{"formula": "MnZn2S3", "sg": "Amm2", "xc": "ML-r2SCAN", "average sound speed v_avg [km s⁻¹]": 3.02}
{"formula": "TeZnIr4", "sg": "F-43m", "xc": "ML-r2SCAN", "average sound speed v_avg [km s⁻¹]": 2.33}
{"formula": "Na3Ru(CO2)6", "sg": "R-3m", "xc": "ML-r2SCAN", "average sound speed v_avg [km s⁻¹]": 2.66}
{"formula": "Ba2ZrWO6", "sg": "I4/mmm", "xc": "ML-r2SCAN+U", "average sound speed v_avg [km s⁻¹]": 3.73}
{"formula": "PdY4Te2O", "sg": "P2/m", "xc": "ML-r2SCAN+rVV10", "average sound speed v_avg [km s⁻¹]": 2.70}
{"formula": "Y2AlSi2", "sg": "P4/mbm", "xc": "ML-r2SCAN", "average sound speed v_avg [km s⁻¹]": 4.33}
{"formula": "CaTeC2SeO6F6", "sg": "P2_1", "xc": "ML-r2SCAN+rVV10", "average sound speed v_avg [km s⁻¹]": 1.93}
{"formula": "Bi2Pd2Sr", "sg": "P6_3/mmc", "xc": "ML-r2SCAN+rVV10", "average sound speed v_avg [km s⁻¹]": 1.46}